Machine-learning estimates, not calculations

Within estimated r2SCAN+rVV10, orthorhombic LaRh (010) on top of hexagonal ScB₂ (10-11) is found to have a W_sep of 2.2 J m-2.
Within estimated r2SCAN+rVV10, orthorhombic Bi₂TeO₆ (110) on top of orthorhombic LaAsTe (100) is found to have a W_sep of 1.8 J m-2.
Within estimated r2SCAN+rVV10, bcc W (110) on top of tetragonal CdZnTe₂ (100) [zincblende (110)] (remark: this method failed a lab check: work of separation) is found to have a W_sep of 1.9 J m-2.
cubic Nb₃Sn (110) on top of fcc Au (100) was studied in estimated r2SCAN+rVV10, where its W_sep equals 4.1 J m-2.
Within estimated r2SCAN+rVV10, cubic TaN (100) on top of orthorhombic BaAg₂ (121) is found to have a W_sep of 1.1 J m-2.
AlB2-type YSi₂ (11-20) on top of cubic TmAu (100) was studied in estimated r2SCAN+rVV10, where its W_sep equals 2.5 J m-2.
P63/mmc Er(0001) on Pm-3m MgAu(111) was studied in estimated r2SCAN+rVV10, where its W_sep equals 2.8 J m-2.
Within estimated r2SCAN+rVV10, scheelite CaWO₄ (001) on top of tetragonal Ca₄As₂O (001) is found to have a W_sep of 0.7 J m-2.
cubic RuAl (110) on top of tetragonal CsAuCl₃ (112) was studied in estimated r2SCAN+rVV10 (remark: this method failed a lab check: work of separation), where its W_sep equals 1.5 J m-2.
I4/mmm Cs2HgO2(001) on C2/m BiSe2(10-1) was studied in estimated r2SCAN+rVV10, where its W_sep equals 0.5 J m-2.
Within estimated r2SCAN+rVV10, chalcopyrite MgGeP₂ (100) on top of trigonal CaI₂ (0001) is found to have a W_sep of 0.2 J m-2.
Within estimated r2SCAN+rVV10, P42/mbc SeO2(100) on I4/mmm Ba4Sb2O(001) is found to have a W_sep of 0.8 J m-2.